triclinic C26H26N2O3S (P1, #1) by ML-r2SCAN => E_f -0.11 eV atom⁻¹
trigonal Np2Te (P-3m1, #164) by ML-r2SCAN+rVV10 => average linear thermal expansivity at T = 300 K 12.3 ppm/K
rhombohedral La2Rh3Ir (R-3m, #166) by ML-r2SCAN => E_f -0.75 eV atom⁻¹
β-Ga2O3/β-Al1.25Ga0.75O3 on β-Ga2O3(−201) by an ML model of a dielectric-dependent hybrid with spin–orbit coupling (remark: this method failed a lab check) => VBM of the first layer relative to the second layer 0.27 eV
Fm-3m PbSe(100) on Pnma LaCrO3(100) by ML-r2SCAN+rVV10 with HSE06 band edges => VBM of the film relative to the substrate 1.95 eV
orthorhombic ThTe2O6 (Pbcn, #60) by ML-HSE06 => predicted Eg 4.20 eV
tetragonal Fe4Cu (I4/m, #87), (0 0 1) face by ML-r2SCAN => specific surface energy 2.28 J m⁻²
monoclinic FrP3O8 (P2_1/m, #11), (0 0 1) face by ML-r2SCAN+rVV10 => ionisation energy 6.88 eV
SnPd2Te2 (P63/mmc), (0001) surface by ML-r2SCAN+rVV10 => specific surface energy 0.33 J m⁻²
monoclinic Cs3Sc2PuTe6 (C2/m, #12) by ML-r2SCAN+rVV10 => E_f -1.49 eV atom⁻¹
orthorhombic ordered Ge0.875Si0.125Se2 (Cmmm, #65), temperature: 300 by ML-r2SCAN => Tr(κL)/3 of the isotopically pure material at 300 K (BTE, r2SCAN functional) 2.26 W/(m·K)
amorphous Zr60P15Se25 (at.%) by ML-r2SCAN+rVV10 (remark: a learned potential made the glass) => volumetric mass density 6.10 g cm⁻³
orthorhombic molybdenum trioxide (100) on top of zircon-type hafnium silicate (101) by ML-r2SCAN+rVV10 (remark: this method failed a lab check) => work of interfacial separation 0.53 J m⁻²
cubic GeBe (Pm-3m, #221) by ML-r2SCAN => bulk resistivity at room temperature 12.2 μΩ cm
β-Al1.5Ga0.5O3/β-In0.25Ga1.75O3 on β-Al0.5In0.25Ga1.25O3(010) by an ML model of a dielectric-dependent hybrid with spin–orbit coupling (remark: this method failed a lab check) => VBM of the first layer relative to the second layer -0.10 eV
amorphous Ti39Ba27Zr19Hf15 oxide by ML-r2SCAN with HSE06's shift (remark: a learned potential made the glass; this method failed a lab check) => predicted Tauc band gap 4.57 eV